Estimates, from a fitted model

Columns: ML-estimated average volume per atom [Å³]; ML-estimated Debye θ [K]; ML-estimated highest phonon frequency [cm⁻¹]
K1 Sb3 Zn4: 26 160 184
Ir1 Tl2: 22 160 152
Cr4 Pb8 Tb1: 23 160 190
Al7 Ce3 Pt2: 20 290 352
monoclinic Ge2 I1 La3 Se8 (space group #15): 28 200 289
orthorhombic Ba1 F2 Fe2 K7 P2 (space group #59): 30 210 363
monoclinic Cl5 N4 Pr4 (space group #12): 21 270 783
Cl6 H8 P2 Sn1: 17.5 180 2208